Estimates for ideal, clean interfaces

1. P6/mmm CoSn(10-10) on Pm-3m CsPbCl3(100): ML-r2SCAN+rVV10 (remark: this method failed a lab check: work of separation) interface separation energy 1 J/m2
2. Cmcm HfGe2(010) on Fm-3m ScB12(100): ML-r2SCAN+rVV10 interface separation energy 3.3 J/m2
3. P4/mmm FeNi(001) grown on Pnma CoB(001): ML-r2SCAN+rVV10 interface separation energy 4.7 J/m2
4. I4<sub>1</sub>md NbP(101) grown on Pnma HfSi(001): ML-r2SCAN+rVV10 interface separation energy 2.8 J/m2
5. P-6m2 WN(10-10) grown on P2<sub>1</sub>3 CoSi(100): ML-r2SCAN+rVV10 interface separation energy 1.5 J/m2
6. Fm-3m AgCl(100) grown on I-42m Cu<sub>2</sub>CdGeTe<sub>4</sub>(001): ML-r2SCAN+rVV10 interface separation energy 0.5 J/m2
7. P4<sub>2</sub>/mnm ZnSb<sub>2</sub>O<sub>6</sub>(100) grown on Pnma Mg<sub>2</sub>SiO<sub>4</sub>(100): ML-r2SCAN+rVV10 interface separation energy 1.8 J/m2
8. P6/mmm TiB<sub>2</sub>(10-12) grown on I4/mmm NbPd<sub>3</sub>(001): ML-r2SCAN+rVV10 interface separation energy 4.4 J/m2